| Compound | Symmetry | Case | Method | Remark | Result |
|---|---|---|---|---|---|
| orthorhombic Ba6Ca16SnPd | Cmmm, #65 | - | ML-r²SCAN | - | predicted bandgap 0.00 eV |
| monoclinic CsTm(SO3)Cl2 | P21/c, #14 | - | ML-HSE | 4f levels left out | predicted bandgap 6.38 eV |
| monoclinic SrSn(AsO4)2 | C2/m, #12 | - | ML-r²SCAN | - | low-frequency dielectric constant 10.4 |
| LuRhO3 | R3c | temperature: 300 | ML-r²SCAN | - | directionally averaged lattice thermal conductivity κl at room temperature for a monoisotopic composition (Peierls–Boltzmann equation, r2SCAN) 15.1 W/(m K) |